# Predictions of a model fitted to DFT for possibly hypothetical materials (not simulated directly)

With ML-r2SCAN, we obtain for NbZrWFe (F-43m) a ħω_p of 4.77 eV.